Neural-network predictions for known or invented materials (not calculations)

When the (101) surface of In3S5 (Pnnm) is calculated with ML-r²SCAN, the surface energy is 0.28 J/m².
We ran an ML model of a learned potential on a-Al-Ta-Sr-Si-O (cation ratio Al:Ta:Sr:Si = 39:28:21:12) and found that its density is 4.77 g/cm³.
When La₂AgAlS₅ (P3m1) is calculated with ML-r2SCAN and HSE06, the static dielectric constant is 15.6.
We ran ML-r2SCAN with HSE06 band edges on the HfGe/GaN(101̄0) interface (remark: this method failed a lab check) and found that its electron barrier is 0.64 eV.